Estimated by a model fitted to DFT

diamond cubic Si (Fd-3m), Sb_Si-Li_i complex
functional: surrogate HSE06
complex binding energy, Sb_Si(+1) + Li_i(+1) + 2 e⁻ → Sb_Si–Li_i(0): -0.1 eV

polar orthorhombic HfO2, extra Fe atom between lattice sites directly beside a single O interstitial
functional: ML-HSE06
remark: shallow levels aren't counted
location of ε(+1/0) above the valence band edge: 2.19 eV

monoclinic ZrO2, single W atom replacing Zr directly beside the Ga-on-Zr substitution
functional: estimated HSE06
remark: shallow levels aren't counted
charge transition level (-2/-3) below the conduction band minimum: 0.03 eV

4H-SiC (P63mc), Be_Si-W_C complex
functional: ML-predicted HSE06
binding energy (positive if they attract) (Fermi level at the conduction band's bottom): 1.74 eV

zinc-blende InP, interstitial Ni atom directly beside one Mo atom in place of a host In atom
functional: surrogate HSE06
binding energy when E_F lies at the valence band's top: -0.65 eV

θ-Al2O3, F_O-Ni_Al pair
functional: estimated HSE06
reaction energy gain for F_O(+1) + Ni_Al(-1) → F_O–Ni_Al(0): 1.14 eV

AlN (P63mc), interstitial Fe atom in charge state +1, wurtzite
functional: ML-predicted r2SCAN
migration enthalpy: 1.21 eV

wurtzite GaN, substitutional B on the Ga site as a nearest neighbour of Fe at an interstitial site
functional: surrogate HSE06
binding energy (attraction positive) for B_Ga(0) + Fe_i(+3) → B_Ga–Fe_i(+3): 1.28 eV

alpha-quartz SiO2 (P3221), arsenic substituting for silicon next to substitutional lutetium on the silicon sublattice
functional: estimated HSE06
remark: shallow levels aren't counted
+1/0 transition level relative to the CBM (downward): 6.75 eV

Hf0.5Zr0.5O2 in hafnia's polar orthorhombic form, with Hf and Zr in alternate (001) planes, Ca_Zr-K_Hf pair
functional: estimated HSE06
neutral binding energy: 1.18 eV

rutile TiO2, Al substituting for Ti immediately neighbouring substitutional Ge on the Ti site
functional: ML-predicted HSE06
binding energy of the +1 complex: 0.07 eV

quartz-type GeO2, Na on Ge's site next to interstitial Co
functional: surrogate HSE06
neutral complex dissociation energy: 7.16 eV

orthorhombic Si2N2O, complex of Hf at a Si site and a P atom occupying a Si site
functional: ML-estimated HSE06
remark: shallow levels aren't counted
E(+1/-1) − E_VBM: 4.35 eV

diamond, Cl(C) diffusing via V(C) with charge -1
functional: ML-r2SCAN
hopping barrier for long-range diffusion: 6.95 eV

BN (F-43m), In replacing a B atom paired with Sn replacing a B atom
functional: ML-estimated HSE06
energy gain upon In_B(+1) + Sn_B(+1) → In_B–Sn_B(+2): -0.72 eV

hafnon, HfSiO4, Sb substituting for Si beside La on the Hf site
functional: ML-predicted HSE06
remark: shallow levels aren't counted
E(+1/0) − E_VBM: 0.19 eV

zinc-blende GaAs, N at an interstitial site and the Na_i defect side by side
functional: surrogate HSE06
binding energy evaluated at the conduction band's bottom: 0.82 eV

germanium, interstitial Cr directly beside I on the Ge sublattice
functional: estimated HSE06
pair binding energy at total charge +1: 0.97 eV

zircon, ZrSiO4, vacancy left by a missing O atom immediately neighbouring a single Fe interstitial
functional: ML-predicted HSE06
remark: shallow levels aren't counted
transition level above valence band (+5/+4): 0.69 eV

wurtzite BeO (P63mc), complex of Li on the Be sublattice and P substituting for O at nearest-neighbour separation
functional: ML-HSE06
energy lowering upon pairing, Li_Be(0) + P_O(+4) → Li_Be–P_O(+4): 3.76 eV

beta-Si3N4 (P63/m), nearest-neighbour configuration of N occupying one Si site and substitutional Sn on the Si site
functional: ML-estimated HSE06
remark: shallow levels aren't counted
-2/-3 level relative to the VBM: 4.07 eV

bixbyite Y2O3, -1 state of diffusing Cl interstitials
functional: estimated r2SCAN
rate-limiting migration barrier: 1.58 eV

rutile SnO2, P on the O sublattice and the Cl_O substitutional defect on neighbouring sites
functional: ML-HSE06
remark: shallow levels aren't counted
transition level above valence band (+6/+4): 0.88 eV

InGaZnO4 (P2/m), Zn_In-N_i complex, an ordered alloy
functional: estimated HSE06
pair binding energy (Zn_In(-1) + N_i(0) → Zn_In–N_i(-1)): 0.3 eV